Estimates for ideal, clean interfaces

Within ML-predicted r2SCAN+rVV10, a film of Pm-3m TiIr3(100) on R-3m KYS2(10-11) (remark: this method failed a lab check: work of separation) is found to have a work of interfacial separation of 1.6 J m⁻².

Within ML-predicted r2SCAN+rVV10, a film of Pm-3m HoMg(100) on Pm-3m VIr3(100) is found to have a work of interfacial separation of 4.65 J m⁻².

a film of Pm-3m HoRh(100) on Immm LiC(011) was studied in ML-predicted r2SCAN+rVV10 (remark: this method failed a lab check: work of separation), where its work of interfacial separation equals 1.68 J m⁻².

Cu(001) deposited on Nb-terminated NbB2(0001) was studied in ML-predicted r2SCAN+rVV10 (remark: this method has passed no lab check, and failed one on pairs that react), where its work of separation (WoS) equals 4.55 J m⁻².

Pb(111) deposited on HfSiO4(101) was studied in ML-predicted r2SCAN+rVV10 (remark: this method failed a lab check: a work of adhesion's change between two substrates), where its work of separation (WoS) equals 0.71 J m⁻².

P63/m Sr3GaN3(0001) on R-3m Ca2AsI(0001) was studied in ML-predicted r2SCAN+rVV10, where its work of interfacial separation equals 0.3 J m⁻².

a film of Pm-3m CuAu3(100) on P6/mmm MgB2(10-11) was studied in ML-predicted r2SCAN+rVV10, where its work of interfacial separation equals 2.73 J m⁻².

a film of Pm-3m PrMg(110) on R-3m Bi(01-12) was studied in ML-predicted r2SCAN+rVV10, where its work of interfacial separation equals 1.56 J m⁻².

a film of Fm-3m Ag(111) on R-3 CaMgC2O6(10-14) was studied in ML-predicted r2SCAN+rVV10 (remark: this method failed a lab check: work of separation), where its work of interfacial separation equals 0.47 J m⁻².

a film of I4/mcm Fe2B(101) on P6_3/mmc TaS2(0001) was studied in ML-predicted r2SCAN+rVV10, where its work of interfacial separation equals 1.38 J m⁻².

Within ML-predicted r2SCAN+rVV10, a film of I-42d CuAlTe2(110) on I4/mcm RbN3(112) is found to have a work of interfacial separation of 0.26 J m⁻².

TiAl(101) deposited on B-terminated VB2(0001) was studied in ML-predicted r2SCAN+rVV10 (remark: this method has passed no lab check, and failed one on pairs that react), where its work of separation (WoS) equals 4.87 J m⁻².

Within ML-predicted r2SCAN+rVV10, a film of R-3m Sb2Te3(0001) on P2_1/m HfS3(001) is found to have a work of interfacial separation of 0.3 J m⁻².

Within ML-predicted r2SCAN+rVV10, a film of R-3m Ca2Pt3O8(0001) on R-3 ScCl3(0001) is found to have a work of interfacial separation of 0.35 J m⁻².

Within ML-predicted r2SCAN+rVV10, a film of Fm-3m LiCl(100) on P-6m2 InSe(0001) is found to have a work of interfacial separation of 0.23 J m⁻².

Ga(010) deposited on ThO2(111) was studied in ML-predicted r2SCAN+rVV10 (remark: this method failed a lab check: a work of adhesion's change between two substrates), where its work of separation (WoS) equals 0.76 J m⁻².